A fitted model's guesses for real and hypothetical materials:

formula; theory; Schottky barrier height for electrons [eV]
Co (0001) coating on zinc blende-structured BN (110); ML-r2SCAN+rVV10 with HSE06 band edges; 3.02